Surrogate-model predictions

* m-hafnium oxide, Co(i)-Al(Hf) associate: ML-HSE06 binding energy of the complex (> 0 is attractive) for neutral pair from neutral constituents 4.19 eV